Surrogate-model predictions for known or invented materials

Calculations on the (010) surface of BaSiO3 (space group C2/c) with ML-r2SCAN+rVV10 yield an ionization energy of 5.1 eV.
With ML-r2SCAN, we obtain for a Co2ZnMg3O7(010) slab (space group Imm2) an ionization energy of 4.8 eV.